Estimates, from a fitted model

For each compound: ML-estimated volume per atom [Å^3]; ML-estimated melting temperature T_m [K]; ML-estimated room-temperature thermal conductivity [W m⁻¹ K⁻¹]; ML-estimated elastic modulus [GPa]; ML-estimated Debye temperature [K]
LiTbV4O12 (C2/c, no. 15) is 13.21 1286 2.80 84 401
LuMoO4H is 11.18 1482 3.02 153 401
B9H7ClN2 is 10.32 651 3.53 32.5 421
CsNdZnS0.06Te2.94 is 36.6 1349 0.72 31.3 149
CsGe5H7O2 is 17.15 522 1.96 26.9 218
C9H7F2BaO is 11.19 593 2.07 15.9 252
CoCrCl5 is 22.1 740 1.57 35.1 231
Gd2In5H7Mn4O14 (Cc, no. 9) is 12.28 1081 1.51 82 325
Lu3Si13Fe4 is 14.53 1533 7.8 220 510
Sr2HfH6Pb5S3O21 is 13.23 1061 0.86 51 260
Na2Pr2La2TeO10 is 14.70 1923 1.34 130 397
PbTa3 is 18.71 1988 10.5 128 185
SmInSb2 is 27.8 1256 13.1 75 215
KIn(CO3)2 is 12.76 1253 2.97 68 384
Mg0.35Ni0.65Fe2O4 is 10.42 1745 7.0 176 551
AsSN6H3 is 12.27 426 2.37 20.3 277